Estimates, from a fitted model

# ML-estimated c lattice parameter [Å]; ML-estimated highest Γ-point phonon frequency [THz]; ML-estimated Debye characteristic temperature [K]; ML-estimated bulk modulus [GPa]
KNb(GeO3)3 (P-6c2, no. 188) 10.0, 30, 396, 64
Tl0.32Cu4.68Ba2Ca3O11 (P4/mmm, no. 123) 9.4, 18, 408, 100
HfCuAsIn (P4/nmm, no. 129) 9.2, 6.8, 277, 110
Ba3Yb2Br2O5 (I4/mmm, no. 139) 18.9, 16, 252, 61
Ga2Se19W15 (R-3c, no. 167) 14.8, 9.3, 179, 54
K3SmGe2O7 (P6_3/mmc, no. 194) 13.4, 25, 354, 63
RbSi7 (R-3m, no. 166) 10.4, 15, 464, 80
DySi2Sc2 (I4/mmm, no. 139) 7.9, 11, 416, 90
TlAgS2 (I-4m2, no. 119) 12.1, 9.3, 166, 45
Na2TiCl6 (P-3m1, no. 164) 10.3, 11, 208, 15
Y0.99LuBi0.01V2O8 (I4_1/amd, no. 141) 6.4, 27, 428, 140
B2MnPd5Sc2 (P4/mbm) 3.77, 15, 312, 170
K3LaBr6 (P-31c, no. 163) 11.7, 5.4, 144, 14
RbLaNb2O7 (P4/mmm) 16.2, 27, 375, 77
ErTiCu11 (I4/mmm, no. 139) 6.4, 9.1, 317, 130
MgMn(SrO2)2 (P4/mmm) 7.5, 18, 458, 110
TiFeBi0.76Sm0.24PbO6 (P4mm, no. 99) 8.1, 21, 332, 100
YbZnGe (P6_3/mmc, no. 194) 7.5, 6.7, 245, 67
TbSiPb (P-62m, no. 189) 7.4, 9.3, 217, 68
La2SiAu2 (P4/mbm, no. 127) 5.5, 6.8, 198, 80
Cr0.3V0.7O2 (P4_2/mnm, no. 136) 5.6, 24, 635, 180
BaMgIn (P-62m) 7.5, 6.0, 183, 28
CuNiSn (P63/mmc) 6.0, 7.5, 309, 120
YMnAsS (P4/nmm, no. 129) 8.6, 9.5, 279, 61